Formula & Symmetry & System & Functional & Remark & Result \\
\hline
Pb₅H₆Cl₂HgI₂N₂ & P1̄, triclinic & - & ML-r2SCAN+rVV10 & - & heat of formation -0.5 eV per atom \\
monolayer BiOBr/Sn(100) & - & - & ML-r2SCAN+rVV10 & - & unrelaxed separation energy per unit area 0.3 J/m² \\
monolayer InSe/Os(101̄0) & - & - & ML-r2SCAN+rVV10 & - & unrelaxed separation energy per unit area 3.6 J/m² \\
InMoN₂ & Pnnm, orthorhombic & (012) facet & ML-r2SCAN meta-GGA & - & work function Φ 4.3 eV \\
AuTe₂Cl (2L) & - & - & ML-r2SCAN+rVV10 & this method failed a lab check & ideal work of separation 0.34 J/m² \\
CoAl on Ga2AsP(001) & - & - & ML-r2SCAN meta-GGA & - & interface energy E_int 1.4 J/m² \\
Ta₂Hf₃Te₄ & C2/m, monoclinic & (101) facet & ML-r2SCAN meta-GGA & - & surface energy γ 0.4 J/m² \\
Bi2MgO6 & P42/mnm & Sn on Bi's site & ML-r2SCAN with HSE06 band edges & further charges may be stable & (0/-1) level relative to the valence band maximum 0.6 eV \\
amorphous Ta78Zr9Hf8Ti5 oxide & - & - & ML-r2SCAN+rVV10 & a learned potential made the glass & E 99 GPa \\
LuFe2O4 & C2/c & - & ML-r2SCAN and PBEsol+U & - & static relative permittivity 22 \\
monolayer InSe/HfSiS & - & - & ML-r2SCAN+rVV10 & - & unrelaxed separation energy per unit area 0.3 J/m² \\
cubic GaAs(110) deposited on spinel ZnAl₂S₄(110) & - & - & ML-r2SCAN+rVV10 & this method failed a lab check & work of separation W_sep 0.6 J/m² \\
CuPd(110) on SrVO3(110) (cubic perovskite structure) & - & - & ML-r2SCAN+rVV10 & this method failed a lab check & work of separation W_sep 1.2 J/m² \\
amorphous Ta0.6Al0.4O2.1 on monolayer MoTe2 & - & - & ML-r2SCAN with hybrid band edges & a learned potential made the glass; this method failed a lab check & electron barrier height 0.9 eV \\
rhombohedral Bi(011̄2) deposited on 413 MAX phase AlTi₄N₃(0001) & - & - & ML-r2SCAN+rVV10 & this method failed a lab check & work of separation W_sep 2.5 J/m² \\
In₀.₆₈₇₅Ga₀.₃₁₂₅As₀.₈₁₂₅Sb₀.₁₈₇₅/Hg₀.₃₇₅Cd₀.₆₂₅S₀.₃₁₂₅Te₀.₆₈₇₅ heterojunction (substrate: ZnTe(001)) & - & - & ML-HSE06 with spin–orbit coupling & this method failed a lab check & ΔE_v (In₀.₆₈₇₅Ga₀.₃₁₂₅As₀.₈₁₂₅Sb₀.₁₈₇₅ relative to Hg₀.₃₇₅Cd₀.₆₂₅S₀.₃₁₂₅Te₀.₆₈₇₅) 0.1 eV \\